Estimated by a model fitted to DFT

ML-HSE06 run on Si, nearest-neighbor B_Si–Lu_Si pair (remark: shallow levels aren't counted) finished: (0/1-) defect level above the top of the valence band = 0.61 eV
ML-predicted HSE06 run on diamond (C), nearest-neighbor Hf_C–Si_C pair finished: binding energy E_b (neutral pair from neutral constituents, positive if bound) = -2.37 eV
estimated r2SCAN run on GaN [P63mc], Ta migration by the vacancy mechanism, wurtzite, on Ga's site, paired with a vacancy of Ga, charge -1 finished: migration barrier = 2.59 eV
ML-HSE06 run on zincblende zinc selenide, B-for-Zn substitution paired with a Mn interstitial defect (remark: shallow levels aren't counted) finished: (3+/2+) defect level above the top of the valence band = 0.19 eV
surrogate HSE06 run on alpha-Al2O3 [R-3c], Fe on Al's site next to Fe on Al's site finished: binding energy E_b (Fermi energy at the valence band edge, positive if bound) = -1.36 eV
ML-HSE06 run on 4H-CSi, nearest-neighbor F_i–Na_i pair finished: binding energy E_b (F_i′ + Na_i^• → (F_i-Na_i)^×, positive if bound) = 0.86 eV
surrogate r2SCAN run on bulk 2H-MoS2 [P63/mmc], Ca hopping between interstitial positions, charge state +2 finished: migration barrier = 1.42 eV
ML-HSE06 run on HfO4Zr [Pc], nearest-neighbor Ca_Zr–W_Zr pair, ordered alloy structure finished: binding energy E_b (Ca_Zr′′ + W_Zr^• → (Ca_Zr-W_Zr)′, positive if bound) = 0.49 eV
surrogate HSE06 run on HfO2 [Pca21], nearest-neighbor As_Hf–Mn_i pair (remark: shallow levels aren't counted) finished: (4+/3+) defect level below the bottom of the conduction band = 4.02 eV
ML-r2SCAN run on C54 Si2Ti [Fddd], diffusion of the B_Ti-V_Ti complex finished: migration barrier = 3.18 eV
surrogate HSE06 run on zinc-blende GeSi, nearest-neighbor Y_Ge–V_Si pair, ordered alloy structure (remark: shallow levels aren't counted) finished: (1-/2-) defect level above the top of the valence band = 0.76 eV
surrogate HSE06 run on alpha-quartz GeO2 [P3121], Ca on Ge's site next to S on O's site finished: binding energy E_b (Ca_Ge′′ + S_O^× → (Ca_Ge-S_O)′′, positive if bound) = 0.48 eV